Output of a DFT surrogate for materials that may not exist (not calculations)

crystal & symmetry & case & functional & remark & result \\
\hline
Co3N & Pm-3m & Co migration by the interstitial mechanism, charge: 1, path: the easiest & ML-HSE06 on a learned potential's paths & - & migration barrier 0.92 eV \\
Ca$_{2}$Pt$_{2}$Ni(101) & Immm, No. 71 & - & ML-r²SCAN & - & work function 2.86 eV \\
Ga & P6$_{3}$/mmc, No. 194 & dilute Rh solute & ML-r²SCAN & - & heat of solution from its element -1.20 eV \\
β-Al0.75In0.5Ga0.75O3/β-Al1.5Ga0.5O3 on β-Al0.5In0.25Ga1.25O3(001) & - & - & an ML model of a dielectric-dependent hybrid with spin–orbit coupling & this method failed a lab check & hole barrier from the first layer into the second 0.40 eV \\